These calculated values have been blurred a little, so none is exact.

The binding energy E_b (positive means attraction) for Ca(Zr) (q = -2) + Sr(Zr) (q = 0) → (Ca(Zr)–Sr(Zr)) (q = -2) for a complex of a strontium dopant on a zirconium site and a calcium dopant on a zirconium site (Sr(Zr)–Ca(Zr)) in monoclinic zirconium(IV) oxide (P2₁/c, #14) (remark: the host may rearrange around Ca_Zr–Sr_Zr(-2); the host may rearrange around Sr_Zr(0)), according to approximate PBE0, is 0.5 eV.
The approximate PBE0 result for the binding energy E_b (positive means attraction) for Al(Hf) (q = -1) + Cuᵢ (q = +2) → (Al(Hf)–Cuᵢ) (q = +1) of a complex of copper in an interstitial position and an aluminum dopant on a hafnium site (Cuᵢ–Al(Hf)) in m-hafnium(IV) oxide is 1.82 eV.
At the approximate HSE06 hybrid DFT level, the binding energy E_b (positive means attraction) for n-type limit, E_F = E_c for a complex of a silicon dopant on a gallium site and a silicon dopant on a gallium site (Si(Ga)–Si(Ga)) in 3C-gallium monophosphide is about 0.04 eV.
What does approximate r2SCAN meta-GGA give for the binding energy E_b (positive means attraction) for Na(Sn) (q = -1) + Va(O) (q = +2) → (Na(Sn)–Va(O)) (q = +1) of a complex of a vacant oxygen site and a sodium dopant on a tin site (Va(O)–Na(Sn)) in α-tin(II) oxide (P4/nmm, #129)? about 0.56 eV.
Here the binding energy E_b (positive means attraction) for N(O) (q = 0) + Va(O) (q = +2) → (N(O)–Va(O)) (q = +2) for a complex of a vacant oxygen site and a nitrogen dopant on an oxygen site (Va(O)–N(O)) in hexagonal lanthanum sesquioxide (P3̄m1, #164) (remark: a level of N_O–v_O may be missing) is given by approximate PBE0 as about 0.3 eV.
Density functional theory with approximate r2SCAN meta-GGA puts the binding energy E_b (positive means attraction) for In(Si) (q = -1) + Sn(Si) (q = 0) → (In(Si)–Sn(Si)) (q = -1) for a complex of a substitutional tin atom and a substitutional indium atom (Sn(Si)–In(Si)) in diamond cubic elemental silicon (Fd3̄m, #227) at -0.4 eV.
The binding energy E_b (positive means attraction) for n-type limit, E_F = E_c obtained with approximate HSE06 hybrid DFT for Zr on Hf's site next to interstitial H in HfO2 (Pca21) is -0.1 eV.
For reference, the approximate PBE0 binding energy E_b (positive means attraction) for S(N) (q = +1) + Zn(Al) (q = -1) → (S(N)–Zn(Al)) (q = 0) for a complex of a zinc dopant on an aluminum site and a sulfur dopant on a nitrogen site (Zn(Al)–S(N)) in 2H-aluminium nitride is about 0.65 eV.
For a complex of hydrogen in an interstitial position and a carbon dopant on an oxygen site (Hᵢ–C(O)) in alpha-aluminum(III) oxide, the approximate HSE06 hybrid DFT binding energy E_b (positive means attraction) for C(O) (q = -2) + Hᵢ (q = +1) → (C(O)–Hᵢ) (q = -1) is about 4.3 eV.
Approximate HSE06 hybrid DFT puts the binding energy E_b (positive means attraction) for Au(Si) (q = +1) + Oᵢ (q = 0) → (Au(Si)–Oᵢ) (q = +1) for a complex of oxygen in an interstitial position and a substitutional gold atom (Oᵢ–Au(Si)) in diamond cubic elemental silicon at 0.46 eV.
Modelling a complex of lithium in an interstitial position and a vacant silicon site (Liᵢ–Va(Si)) in α-quartz silicon(IV) oxide (remark: the atom fills the vacancy; v_Si–Li_i(-3) may not be converged; v_Si(-4) may not be converged; the host may rearrange around Li_i(-1)) with approximate HSE06 hybrid DFT, one finds that the binding energy E_b (positive means attraction) for n-type limit, E_F = E_c is about 3.59 eV.
System: P on Si's site next to a vacancy of Si in beta-Si3N4 (P63/m) (remark: the host may rearrange around P_Si–v_Si(-2); P_Si–v_Si can rearrange into a lower defect; v_Si can rearrange into a lower defect); functional: approximate PBE0; binding energy E_b (positive means attraction) for P(Si) (q = +1) + Va(Si) (q = -3) → (P(Si)–Va(Si)) (q = -2): 2.39 eV.
Going by approximate PBE0, the binding energy E_b (positive means attraction) for Si(La) (q = +1) + Sr(La) (q = -1) → (Si(La)–Sr(La)) (q = 0) for a complex of a strontium dopant on a lanthanum site and a silicon dopant on a lanthanum site (Sr(La)–Si(La)) in A-type lanthanum sesquioxide should be -0.03 eV.
Our approximate HSE06 hybrid DFT estimate of the binding energy E_b (positive means attraction) for Cd(In) (q = -1) + P(In) (q = +1) → (Cd(In)–P(In)) (q = 0) for a complex of a phosphorus-on-indium antisite and a cadmium dopant on an indium site (P(In)–Cd(In)) in zinc-blende indium monophosphide (F4̄3m, #216) is 0.21 eV.
Approximate PBE0 binding energy E_b (positive means attraction) for N(O) (q = -1) + Va(O) (q = +2) → (N(O)–Va(O)) (q = +1) for a complex of a vacant oxygen site and a nitrogen dopant on an oxygen site (Va(O)–N(O)) in monoclinic zirconium(IV) oxide: about 1.02 eV.
